These calculated values have been blurred a little, so none is exact

| Formula | Space group | Case | Functional | Result |
|---|---|---|---|---|
| bixbyite In₂O₃ | Ia3̄ | V_In-mediated Si_In diffusion, -2 charge state | approximate r2SCAN | migration barrier (in all three dimensions) 2.42 eV |
| zircon-type ZrSiO₄ | I4₁/amd | Niᵢ migration, +2 charge state, unpaired electrons: 2 | approximate r2SCAN | migration barrier (along [0 0 1]) 0.77 eV |